ML-r2SCAN+rVV10 predicts that Sr₃Ga₂As₄ (0 1 0) (#62) (from the bulk band edges) has an ionisation energy of 3.34 eV. ML-r2SCAN with HSE06 band edges gives the interface between PdCu₃ and AlGaAs₂ (001) (remark: this method failed a lab check) an n-type barrier height of 0.95 eV.